# Properties predicted by machine learning for possibly hypothetical materials

| Compound | Theory | Remark | Unrelaxed W_ad [J/m^2] |
|---|---|---|---|
| OsZr gate electrode on amorphous SiO2 | ML-r2SCAN meta-GGA | a learned potential made the glass | 2.28 |